vanadium(110)–antifluorite-structured lithium oxide (111) interface / ML-r2SCAN+rVV10 with HSE06 band edges / Schottky barrier height for electrons 3.84 eV
CuPd(110)–Sr-terminated orthorhombic perovskite-structured strontium hafnate (010) interface / ML-r2SCAN+rVV10 with HSE06 band edges / Schottky barrier height for electrons 3.03 eV
ruthenium(0001)–scheelite-structured barium tungstate (001) interface / ML-r2SCAN+rVV10 with HSE06 band edges / Schottky barrier height for electrons 2.04 eV
niobium(110)–X1 oxyorthosilicate-structured lanthanum oxyorthosilicate (100) interface / ML-r2SCAN+rVV10 with HSE06 band edges / Schottky barrier height for electrons 1.80 eV
cobalt aluminide (110)–wolframite-structured magnesium tungstate (−111) interface / ML-r2SCAN+rVV10 with HSE06 band edges / Schottky barrier height for electrons 0.79 eV
thallium(0001)–spinel-structured zinc gallate (001) interface / ML-r2SCAN+rVV10 with HSE06 band edges / Schottky barrier height for electrons 0.70 eV
iron(110)–bixbyite-structured scandium oxide (110) interface / ML-r2SCAN+rVV10 with HSE06 band edges / Schottky barrier height for electrons 1.91 eV
cadmium(0001)–wurtzite-structured gallium nitride (10−10) interface / ML-r2SCAN+rVV10 with HSE06 band edges / Schottky barrier height for electrons 1.21 eV
CoAl(110) on Y2O3(110) (bixbyite structure) / ML-r2SCAN+rVV10 with HSE06 band edges / Schottky barrier height for electrons 2.26 eV
osmium(0001)–fluorite-structured calcium fluoride (110) interface / ML-r2SCAN+rVV10 with HSE06 band edges / Schottky barrier height for electrons 4.57 eV
AgMg(110)–wurtzite-structured beryllium oxide (10−10) interface / ML-r2SCAN+rVV10 with HSE06 band edges / Schottky barrier height for electrons 4.57 eV
CuZn(110)–carbon(110) (diamond type) interface / ML-r2SCAN+rVV10 with HSE06 band edges / Schottky barrier height for electrons 4.18 eV
copper(001)–fluorite-structured barium fluoride (110) interface / ML-r2SCAN+rVV10 with HSE06 band edges / Schottky barrier height for electrons 3.67 eV
titanium aluminide (101)–X1 oxyorthosilicate-structured lanthanum oxyorthosilicate (100) interface / ML-r2SCAN+rVV10 with HSE06 band edges / Schottky barrier height for electrons 1.84 eV
NiAl(110) on CdF2(111) (fluorite structure) / ML-r2SCAN+rVV10 with HSE06 band edges / Schottky barrier height for electrons 0.18 eV
rhenium(0001)–Al-terminated γ-LiAlO2-structured lithium aluminate (101) interface / ML-r2SCAN+rVV10 with HSE06 band edges / Schottky barrier height for electrons 3.18 eV
iron(110)–rock salt-structured strontium oxide (110) interface / ML-r2SCAN+rVV10 with HSE06 band edges / Schottky barrier height for electrons 1.22 eV
cobalt aluminide (110)–B-type pentoxide-structured niobium pentoxide (100) interface / ML-r2SCAN+rVV10 with HSE06 band edges / Schottky barrier height for electrons 0.49 eV
rhodium(001)–B-type pentoxide-structured tantalum pentoxide (100) interface / ML-r2SCAN+rVV10 with HSE06 band edges / Schottky barrier height for electrons 1.36 eV
molybdenum(110)–β-YF3-structured yttrium fluoride (010) interface / ML-r2SCAN+rVV10 with HSE06 band edges / Schottky barrier height for electrons 3.44 eV
cobalt aluminide (110)–cubic perovskite-structured potassium tantalate (110) interface / ML-r2SCAN+rVV10 with HSE06 band edges / Schottky barrier height for electrons -0.30 eV
Zn(0001) on Sr-ended SrHfO3(010) (orthorhombic perovskite structure) / ML-r2SCAN+rVV10 with HSE06 band edges / Schottky barrier height for electrons 2.36 eV
Pt(001) on WO3(−101) (monoclinic tungsten trioxide structure) / ML-r2SCAN+rVV10 with HSE06 band edges / Schottky barrier height for electrons 0.11 eV
Cu3Au(111)–silicon carbide (10−10) (4H type) interface / ML-r2SCAN+rVV10 with HSE06 band edges / Schottky barrier height for electrons 1.79 eV